Estimates, from a fitted model

# ML-estimated static dielectric constant; ML-estimated band gap [eV]; ML-estimated atomic volume [Å³/atom]
Na0.467K0.3736Rb0.0934Li0.066TaO3 200 3.81 12.64
Al3Na2Rb9SiO12 9 4.57 17.66
CuK2Br4 5.9 1.70 31.6
ScNi2SbS6 19 0.78 18.97
Br3As0.01N0.99 5.0 2.53 29.8
Zr0.05Sn0.95O2 (P4_2/mnm) 13 3.93 11.88
Nd2Zr2SiO9 18 5.17 12.97
IrTiBa2O6 31 0.73 13.13
Rb3Ce2Cd18P15 20 1.00 24.0
EuO12Ta3YZr 25 3.10 12.47
BaFeSiO5H 13 2.52 12.14
FeBrO (Pmmn) 10 2.24 18.33
Bi4Sn3O12 29 3.15 14.27
Co2S3 14 0.52 14.78
CsTa0.27Nb0.73O3 32 3.68 17.94
LuFeF6 6.9 3.98 15.21